Neural-network predictions for materials that may not exist

| Crystal | Symmetry | Functional | max. plasma freq. [eV] |
|---|---|---|---|
| Sc$_{3}$Ti$_{3}$AgTe$_{2}$ | P$\bar{6}$2m | ML-r2SCAN | 2.54 |
| Y$_{2}$Cr$_{2}$O | P4/mmm | ML-r2SCAN | 3.23 |
| Zr3AuAl3 | P32 | ML-r2SCAN | 2.53 |
| Hf$_{3}$V$_{8}$Sn | P3m1 | ML-r2SCAN | 1.93 |
| La$_{2}$RhAl | P4/mmm | ML-r2SCAN | 4.16 |
| HoIrSi$_{2}$ | Immm | ML-r2SCAN | 4.59 |
| BaCu$_{3}$ | R$\bar{3}$m | ML-r2SCAN | 4.93 |
| LaMn2Si2B | P4/mmm | ML-r2SCAN | 3.01 |
| Sr$_{2}$RhGa$_{2}$ | C2/m | ML-r2SCAN | 3.95 |
| AuGa$_{8}$ | I4/mmm | ML-r2SCAN | 9.61 |
| FrBi2FeCu6 | R3 | ML-r2SCAN | 2.64 |
| Sc$_{2}$AlHgGe$_{4}$Ir$_{3}$ | R$\bar{3}$m | ML-r2SCAN | 4.75 |
| Y$_{2}$AuO$_{4}$ | I4/mmm | ML-r2SCAN | 5.23 |
| La$_{5}$Pb$_{3}$Te | Pmn2$_{1}$ | ML-r2SCAN | 1.49 |
| Sr$_{2}$LaPtO$_{6}$ | C2/m | ML-r2SCAN | 1.17 |
| La$_{8}$Co$_{3}$Ru | Cm | ML-r2SCAN | 2.32 |